formula	space group	method	free-carrier plasma frequency [eV]
La6ZnN2	I4/mmm	ML-r²SCAN+rVV10	3.20
BaPt6Zn2Sn2	P-1	ML-r²SCAN	3.73
Mn6AlGe	Cmmm	ML-r²SCAN	2.91
Sc₃NiPd₂Sn₃	P6̄2m, no. 189	ML-r²SCAN	2.91
Sr₃Au₂Ga₄	C2/m, no. 12	ML-r²SCAN	3.58
S₃Pd₃Pt₂	Pmmm, no. 47	ML-r²SCAN	1.98
MoOs3Cr2	P4/mmm	ML-r²SCAN	5.38
La6Bi2Sb7C3	P321	ML-r²SCAN	2.83
LaCa₁₄Rh	Amm2, no. 38	ML-r²SCAN	1.92
Y2IrGe	P21/m	ML-r²SCAN	2.96
InNi2Co2	P4/nmm	ML-r²SCAN	5.28
Y₄CuZn	P4/mmm, no. 123	ML-r²SCAN	2.84
Ba₂SrBi₃	Cmmm, no. 65	ML-r²SCAN	3.54
O₈Zn₂Ga	C2/m, no. 12	ML-r²SCAN	1.45
La₄Zn₃Ag₂Pt₃Rh₈	P4̄m2, no. 115	ML-r²SCAN	2.90
Mg₈MnNi₃RuRh₃	Cm, no. 8	ML-r²SCAN	3.27
Ca₈YScTe₁₄	P4̄m2, no. 115	ML-r²SCAN+rVV10	4.24
Sr₅Pt₂	R3̄m, no. 166	ML-r²SCAN	2.29
Ho2Rh3In	R-3m	ML-r²SCAN	3.89
BeNi₂AgN	P4/mmm, no. 123	ML-r²SCAN	3.16
Mg₁₆Al₄CuIr₃	Cmme, no. 67	ML-r²SCAN	3.45
CsHgTl3	P3m1	ML-r²SCAN	3.11
Y₃Al₃Ga₂Ni₉Rh	R3, no. 146	ML-r²SCAN	2.88
Mg3ScBi4Os2Rh6	I-4m2	ML-r²SCAN	2.76